1. Ni(001) on a fluorite-type NiSi2(111) substrate: ML-r²SCAN+rVV10 (remark: this method failed a lab check) work of separation 4.01 J/m²
2. Ti3Cu3Sb4 (#194): ML-r²SCAN+rVV10 average linear thermal expansivity at T = 300 K 13.6 10⁻⁶/K